# Values estimated by a neural network for possibly hypothetical materials (not first-principles results)

Q: What does ML-r2SCAN+rVV10 give for rhombohedral AsSiTe3 in R-3, rhombohedral (at 300 K)?
A: The median τ of heat-carrying phonons is 15.2 ps.